Machine-learning estimates, not calculations

According to surrogate HSE06, As replacing N complexed with Na replacing Ga in wurtzite gallium(III) nitride has an association energy (neutral defects, > 0 is attractive) of 1.5 eV. According to estimated HSE06, Ca replacing Hf complexed with the Fe interstitial in o-hafnia (Pca2₁) has an association energy (Ca_Hf[−] + Feᵢ[3+] ⇌ (Ca_Hf-Feᵢ)[2+], > 0 is attractive) of 2.01 eV. According to ML-predicted HSE06, Be replacing C complexed with the Ni interstitial in 4H-silicon carbide (P6₃mc) has an association energy (Fermi level at the valence band maximum, > 0 is attractive) of 1.63 eV. At the estimated HSE06 level, vanadium hopping between interstitial positions in tetragonal zirconium dioxide (net charge +5) shows a migration barrier of 2.5 eV. According to surrogate HSE06, Pt on a lattice site complexed with the Cu interstitial in germanium-I (remark: shallow levels aren't counted) has a charge-state transition level (+/0) referenced to the VBM of 0.18 eV. According to ML-HSE06, As replacing O complexed with S replacing O in β-gallium(III) oxide (C2/m) (remark: shallow levels aren't counted) has a charge-state transition level (+/0) referenced to the VBM of 2.79 eV. At the estimated HSE06 level, Mn on Al's site next to interstitial O in wurtzite AlN (P63mc) (remark: shallow levels aren't counted) shows a charge-state transition level (0/−) referenced to the VBM of 2.61 eV. At the estimated HSE06 level, La replacing In complexed with Mg replacing In in cubic indium(III) oxide shows an association energy (La_In[0] + Mg_In[0] ⇌ (La_In-Mg_In)[0], > 0 is attractive) of 0.34 eV.